Surrogate-model predictions

Crystal	Method	Remark	Interfacial work of separation [J m-2]
NbP(001) on a Ca2Sn(100) substrate	ML-predicted r2SCAN+rVV10	this method failed a lab check: work of separation	1.97
IrAs3(100) on a monoclinic Ga2O3(100) substrate	ML-predicted r2SCAN+rVV10	-	0.35
In(101) on a Ba2ZnO3(001) substrate	ML-predicted r2SCAN+rVV10	this method failed a lab check: work of separation	0.9
Ag(001) on a Mo2C(101) substrate	ML-predicted r2SCAN+rVV10	this method has passed no lab check, and failed one on pairs that react	2.53